Surrogate-model predictions for real and hypothetical materials:

We ran ML-r²SCAN on the Al host with O solute at T = 650 K and found that its free energy of segregation to grain boundaries is -0.31 eV. When the Cu host with Tl solute at T = 900 K is calculated with ML-r²SCAN, the free energy of segregation to grain boundaries is -0.72 eV.